Task: estimate the ML-r2SCAN result for a strontium aluminum tantalate(311) slab (space group Fm-3m, #225).
Answer: IP 5.17 eV

Q: What does ML-r2SCAN+rVV10 give for a (102)-oriented Sm2USe5 surface (space group Pnma) (remark: 4f levels left out)?
A: The IP is 4.77 eV.

Q: What does ML-r2SCAN+rVV10 give for the (110) surface of Fr4HfTe4 (space group P42/nmc)?
A: The IP is 4.08 eV.

Q: What does ML-r2SCAN give for the (010) surface of Sr3SnSeS3 (space group Pmn21)?
A: The IP is 4.05 eV.

Q: What does ML-r2SCAN give for a CsSiBi(010) slab (space group C222$_{1}$, #20)?
A: The IP is 3.08 eV.

Task: estimate the ML-r2SCAN result for the (100) surface of Mn3Se2S4 (space group Pbca).
Answer: IP 5.32 eV

Task: estimate the ML-r2SCAN+rVV10 result for a Sr$_{6}$Te$_{5}$Se(20-1) slab (space group C2/m, #12).
Answer: IP 4.71 eV

Task: estimate the ML-r2SCAN result for an In$_{2}$Ti$_{3}$O$_{7}$S$_{2}$(010) slab (space group Pbcm, #57).
Answer: IP 6.59 eV

Task: estimate the ML-PBEsol result for a CuBSe$_{2}$(110) slab (space group I-42d, #122).
Answer: IP 5.14 eV

Task: estimate the ML-r2SCAN result for an AgZn$_{6}$Al$_{17}$O$_{32}$(201) slab (space group P-42m, #111).
Answer: IP 5.50 eV

Q: What does ML-r2SCAN give for the (01-11) surface of Ca2TeSe (space group R3m)?
A: The IP is 5.13 eV.

Q: What does ML-r2SCAN give for a C$_{9}$H$_{9}$NO$_{3}$(011) slab (space group P-1, #2)?
A: The IP is 5.57 eV.